Neural-network predictions for known or invented materials.

Mg1 O4 Pb1 Si1 (Cm) / ML-r2SCAN shifted to the HSE06 gap with spin–orbit coupling / refractive index n (λ = 589 nm) 1.94
Ba5 Ga1 O11 Rh2 (Pnma) / ML-r2SCAN shifted to the HSE06 gap / refractive index n (λ = 589 nm) 1.93
Si6H2F4 (P21/c) / ML-r2SCAN+rVV10 shifted to the HSE06 gap / refractive index n (λ = 589 nm) 2.50
Na2 O6 Pt1 Se2 (C2/m) / ML-r2SCAN shifted to the HSE06 gap / refractive index n (λ = 589 nm) 1.94
ordered Mo₀.₅W₀.₅O₃ (R3) / ML-r2SCAN shifted to the HSE06 gap / refractive index n (λ = 589 nm) 2.51
B1 Fe3 La4 O32 V8 (C2) / ML-r2SCAN shifted to the HSE06 gap / refractive index n (λ = 589 nm) 2.14
Na3PuBr6 (R3) / ML-r2SCAN shifted to the HSE06 gap with spin–orbit coupling / refractive index n (λ = 589 nm) 1.70
Ga3CuF6 (R-3m) / ML-r2SCAN shifted to the HSE06 gap / refractive index n (λ = 589 nm) 1.88
Al2 Be1 O6 Si1 (I4₁/amd) / ML-r2SCAN shifted to the HSE06 gap / refractive index n (λ = 589 nm) 1.71
KCdAlBr4 (P21/m) / ML-r2SCAN+rVV10 shifted to the HSE06 gap / refractive index n (λ = 589 nm) 1.90
C₃H₃CsN₂O₃S (P2₁/c) / ML-r2SCAN+rVV10 shifted to the HSE06 gap / refractive index n (λ = 589 nm) 1.68
B18 Br1 Cl2 K9 O30 (R3m) / ML-r2SCAN+rVV10 shifted to the HSE06 gap / refractive index n (λ = 589 nm) 1.56